Estimated by a model fitted to DFT

ML-r2SCAN+rVV10 gives Pm-3m CuAu3(110) on P63/mmc Dy(0001) a separation work of 3.64 J/m². ML-r2SCAN+rVV10 gives I41/amd YSi2(103) on P4/mmm NbIr(101) a separation work of 3.36 J/m². ML-r2SCAN+rVV10 gives KZnF3(110) [Pm-3m] covered by ScAl3(111) [Pm-3m] (remark: this method failed a lab check: work of separation) a separation work of 1.01 J/m². ML-r2SCAN+rVV10 gives Ru2Si(010) [Pnma] covered by YZn(110) [Pm-3m] a separation work of 3.53 J/m². ML-r2SCAN+rVV10 gives Fm-3m Co2MnGe(100) on C2/c NdB3O6(10-1) (remark: this method failed a lab check: work of separation) a separation work of 1.05 J/m². ML-r2SCAN+rVV10 gives Bi(0001) [R-3m] covered by TiIr3(111) [Pm-3m] a separation work of 1.64 J/m². ML-r2SCAN+rVV10 predicts that AlTi4N3(0001) [P63/mmc] covered by TiAl3(112) [I4/mmm] has a separation work of 4.11 J/m². ML-r2SCAN+rVV10 gives K(100) [Im-3m] covered by YGe3(010) [Cmcm] a separation work of 1.31 J/m². ML-r2SCAN+rVV10 predicts that Pd(110) [Fm-3m] covered by WSi2(110) [I4/mmm] has a separation work of 4.36 J/m². ML-r2SCAN+rVV10 predicts that Bi4Si3O12(110) [I-43d] covered by Au(100) [Fm-3m] (remark: this method failed a lab check: work of separation) has a separation work of 0.68 J/m². ML-r2SCAN+rVV10 predicts that Ba3P4(110) [Fdd2] covered by CaSe(100) [Fm-3m] has a separation work of 0.52 J/m². ML-r2SCAN+rVV10 predicts that BiGaO3(001) [Pcca] covered by Ta2N(10-10) [P-31m] (remark: this method failed a lab check: work of separation) has a separation work of 2.58 J/m². ML-r2SCAN+rVV10 predicts that Sr3Ti2O7(001) [I4/mmm] covered by Zr3Te(110) [I-4] (remark: this method failed a lab check: work of separation) has a separation work of 2.1 J/m². ML-r2SCAN+rVV10 gives P63/mmc K3P(10-10) on P63/mmc MoSe2(0001) a separation work of 0.38 J/m². ML-r2SCAN+rVV10 gives KI(110) [Fm-3m] covered by Cu15Si4(110) [I-43d] (remark: this method failed a lab check: work of separation) a separation work of 0.62 J/m². ML-r2SCAN+rVV10 gives In2Ge2O7(010) [C2/m] covered by MoGe2(001) [Pnma] (remark: this method failed a lab check: work of separation) a separation work of 2.2 J/m². ML-r2SCAN+rVV10 predicts that K2Se(110) [Fm-3m] covered by Au(100) [Fm-3m] (remark: this method failed a lab check: work of separation) has a separation work of 0.9 J/m². ML-r2SCAN+rVV10 predicts that Ru2Si(010) [Pnma] covered by Na(110) [Im-3m] has a separation work of 1.47 J/m². ML-r2SCAN+rVV10 gives Si(100) [Fd-3m] covered by Ir3Si(110) [I4/mcm] (remark: this method failed a lab check: work of separation) a separation work of 5.47 J/m². ML-r2SCAN+rVV10 gives Pnma LaInO3(001) on P-62m SrP(10-10) a separation work of 1.82 J/m². ML-r2SCAN+rVV10 gives PrAlO3(10-14) [R-3c] covered by Pd2B(101) [Pnnm] (remark: this method failed a lab check: work of separation) a separation work of 1.15 J/m². ML-r2SCAN+rVV10 predicts that P-6m2 LiPd(10-10) on Im-3m Mo(100) has a separation work of 3.54 J/m². ML-r2SCAN+rVV10 predicts that NiB(111) [Cmcm] covered by ThNi2(10-10) [P6/mmm] has a separation work of 3.69 J/m². ML-r2SCAN+rVV10 predicts that ErSb(100) [Fm-3m] covered by La(110) [Fm-3m] has a separation work of 1.59 J/m². ML-r2SCAN+rVV10 gives SrHfO3(001) [Pnma] covered by GaAs(110) [F-43m] a separation work of 1.35 J/m². ML-r2SCAN+rVV10 gives Al(001) in contact with CaF2(111) (remark: this method failed a lab check: a work of adhesion's change between two substrates) an ideal work of separation (W_sep) of 0.3 J/m². ML-r2SCAN+rVV10 gives BeSiN2(010) [Pna21] covered by MgCu2(110) [Fd-3m] (remark: this method failed a lab check: work of separation) a separation work of 1.9 J/m². ML-r2SCAN+rVV10 gives C(111) [Fd-3m] covered by TaN(10-10) [P-62m] (remark: this method failed a lab check: work of separation) a separation work of 4.98 J/m². ML-r2SCAN+rVV10 predicts that Pt(100) [Fm-3m] covered by LaZn5(10-10) [P6/mmm] has a separation work of 4.72 J/m². ML-r2SCAN+rVV10 predicts that Na2O(110) [Fm-3m] covered by NbAu2(11-20) [P6/mmm] (remark: this method failed a lab check: work of separation) has a separation work of 1.8 J/m². ML-r2SCAN+rVV10 gives MgO(100) [Fm-3m] covered by CoGa3(100) [P42/mnm] (remark: this method failed a lab check: work of separation) a separation work of 0.66 J/m². ML-r2SCAN+rVV10 predicts that MgAg(111) [Pm-3m] covered by Pt(111) [Fm-3m] has a separation work of 3.18 J/m².